Surrogate-model predictions

{"formula": "cubic NaCl(100)/tetragonal CdSnP2(100) interface", "xc": "surrogate r²SCAN+rVV10", "interface separation energy [J m-2]": 0.18}
{"formula": "P6/mmm TaB2(10-11) on P3121 BaZnO2(10-10)", "xc": "surrogate r²SCAN+rVV10", "remark": "this method failed a lab check: work of separation", "interface separation energy [J m-2]": 1.72}
{"formula": "P6222 NbSi2(0001) on Pa-3 CuS2(100)", "xc": "surrogate r²SCAN+rVV10", "interface separation energy [J m-2]": 1.73}
{"formula": "orthorhombic YGe(111)/face-centered cubic Ac(110) interface", "xc": "surrogate r²SCAN+rVV10", "interface separation energy [J m-2]": 1.42}
{"formula": "cubic TmMg(100)/rhombohedral Al2O3(11-23) interface", "xc": "surrogate r²SCAN+rVV10", "remark": "this method failed a lab check: work of separation", "interface separation energy [J m-2]": 2.47}
{"formula": "cubic MgAu(100)/tetragonal NbAs(001) interface", "xc": "surrogate r²SCAN+rVV10", "interface separation energy [J m-2]": 3.15}
{"formula": "TiAl(101) on ZrO2(001) (baddeleyite structure)", "xc": "surrogate r²SCAN+rVV10", "remark": "this method failed a lab check: a work of adhesion's change between two substrates", "work of interfacial separation per unit area [J m-2]": 2.18}
{"formula": "Au(111) on top of LaOBr(001)", "xc": "surrogate r²SCAN+rVV10", "remark": "this method failed a lab check: a work of adhesion's change between two substrates", "work of interfacial separation per unit area [J m-2]": 0.38}
{"formula": "P63/mmc Ti2AlN(10-10) on Fm-3m HfN(100)", "xc": "surrogate r²SCAN+rVV10", "interface separation energy [J m-2]": 1.43}
{"formula": "K(110) on top of GaPO4(01−12)", "xc": "surrogate r²SCAN+rVV10", "remark": "this method failed a lab check: a work of adhesion's change between two substrates", "work of interfacial separation per unit area [J m-2]": 1.57}
{"formula": "anti-ThCr2Si2-type Gd2BiO2(001)/cubic CaS(100) interface", "xc": "surrogate r²SCAN+rVV10", "remark": "this method failed a lab check: work of separation", "interface separation energy [J m-2]": 0.99}
{"formula": "I41/amd ScPO4(110) on Fdd2 PdF4(010)", "xc": "surrogate r²SCAN+rVV10", "interface separation energy [J m-2]": 0.57}